Learned estimates of DFT results for known or invented materials

Calculations on BSe (boron monoselenide) (P6_3/mmc) with ML-r2SCAN meta-GGA yield an average electron effective mass of 0.41 m0.
Calculations on the (01-1) surface of HfSn3O8 (P-1) (from the bulk band edges) with ML-HSE06 hybrid DFT yield an ionization potential of 8.63 eV.
Calculations on an isolated Ge solute atom in omega-phase titanium with ML-r2SCAN meta-GGA yield a heat of solution with respect to the pure elemental solute of -1.34 eV.
Calculations on the a-Ho2O3/GaN insulator-semiconductor interface with ML-r²SCAN with hybrid band edges (remark: a learned potential made the glass; this method failed a lab check; 4f levels left out) yield a conduction-band offset (Ho2O3 minus GaN) of 1.23 eV.
With ML-r2SCAN meta-GGA, we obtain for Mg2Ni2Al (Immm) a formation energy from the elements of -0.28 eV/atom.
With ML-r²SCAN, quasi-harmonic to first order, we obtain for K2LaAs3O10 (Pnnm) a r²SCAN orientation-averaged coefficient of linear thermal expansion at 300 K of 14.5 ppm/K.
Calculations on a Pt3Ru gate electrode on a-SiO2 with ML-r2SCAN meta-GGA (remark: a learned potential made the glass) yield an unrelaxed work of adhesion of 0.48 J/m2.
With ML-r²SCAN+rVV10 with HSE06 band edges, we obtain for Au (111)/CsCuO (110) (remark: this method failed a lab check) a Schottky barrier height for electrons of 1.57 eV.
Calculations on a (51-1)-oriented Ag8CdZn2 surface (C2/m) with ML-BEEF-vdW, on RPBE's structures yield an E_ads(H) from BEEF-vdW of 0.26 eV.
Calculations on hafnium aluminum potassium oxynitride glass (Hf0.63Al0.22K0.15O1.473N0.128) with ML-r²SCAN with HSE06's shift (remark: a learned potential made the glass; this method failed a lab check) yield a predicted band gap energy by the Tauc method of 4.62 eV.
Calculations on SrLa2Mg9 (R-3m) with ML-r2SCAN meta-GGA yield a bulk elastic modulus of 34.4 GPa.
Calculations on amorphous Ge14Ga8S78 with an ML model of a learned potential yield a density (d) of 2.39 g/cc.